Machine-learning estimates, not calculations

crystal; space group; case; theory; binding energy associated with Ag_Hf(-3) + S_O(0) → Ag_Hf–S_O(-3) [eV]
monoclinic HfO2; P21/c; single Ag atom replacing Hf immediately neighbouring S on the O sublattice; estimated HSE06; 1.11